Estimated by a model fitted to DFT

According to ML-predicted r2SCAN+rVV10, the HfH₂(101) (I4/mmm)/CuMnAs(001) (P4/nmm) interface has a separation work of 2.6 J/m^2. According to ML-predicted r2SCAN+rVV10, the MgIn₂S₄(100) (Fd-3m)/YN(100) (Fm-3m) interface has a separation work of 0.6 J/m^2. At the ML-predicted r2SCAN+rVV10 level, the Ba₃As₂O₈(01-12) (R-3m)/Ge(110) (Fd-3m) interface shows a separation work of 0.8 J/m^2. At the ML-predicted r2SCAN+rVV10 level, the Ru₂B₃(10-10) (P6₃/mmc)/CrO₂(100) (P4₂/mnm) interface shows a separation work of 2.7 J/m^2. At the ML-predicted r2SCAN+rVV10 level, the LiTl(110) (Pm-3m)/W(111) (Im-3m) interface shows a separation work of 2.5 J/m^2. At the ML-predicted r2SCAN+rVV10 level, the WC(10-10) (P-6m2)/As₂O₅(100) (P2₁2₁2₁) interface (remark: this method failed a lab check: work of separation) shows a separation work of 1.6 J/m^2. According to ML-predicted r2SCAN+rVV10, the YGe(001) (Cmcm)/SrCuAs(0001) (P6₃/mmc) interface (remark: this method failed a lab check: work of separation) has a separation work of 1.2 J/m^2. According to ML-predicted r2SCAN+rVV10, the TiN(100) (Fm-3m)/Y₃Ge₄(001) (Cmcm) interface has a separation work of 1.1 J/m^2. According to ML-predicted r2SCAN+rVV10, the YCu₅(0001) (P6/mmm)/NiTiO₃(0001) (R-3) interface (remark: this method failed a lab check: work of separation) has a separation work of 2.4 J/m^2. According to ML-predicted r2SCAN+rVV10, the Cd(0001) (P6₃/mmc)/PtAl(100) (P2₁3) interface has a separation work of 1.7 J/m^2. According to ML-predicted r2SCAN+rVV10, the HfZrO₄(001) (P2₁) [ferroelectric hafnia (100)]/CsCuO(100) (Cmcm) interface has a separation work of 1.1 J/m^2. At the ML-predicted r2SCAN+rVV10 level, I-42m Zr3GeO8(001) on I41/a BaWO4(001) shows a separation work of 0.9 J/m^2. At the ML-predicted r2SCAN+rVV10 level, the Y₂C₃(100) (I-43d)/ScRh₃(100) (Pm-3m) interface shows a separation work of 3.6 J/m^2. According to ML-predicted r2SCAN+rVV10, Pa-3 RuS2(100) on Pnma CaSnO3(010) has a separation work of 1.2 J/m^2. At the ML-predicted r2SCAN+rVV10 level, the MnIr(112) (P4/mmm)/YF₃(010) (Pnma) interface (remark: this method failed a lab check: work of separation) shows a separation work of 0.6 J/m^2. At the ML-predicted r2SCAN+rVV10 level, the RbDyO₂(0001) (R-3m)/ZnAl₂S₄(111) (Fd-3m) interface shows a separation work of 0.8 J/m^2.